Surrogate-model predictions

Formula  Functional  Remark  Work of separation [J/m²]
HfN(110) (rock salt type)–Pt3Sn(111) interface  ML-r2SCAN+rVV10  this method has passed no lab check, and failed one on pairs that react  3.9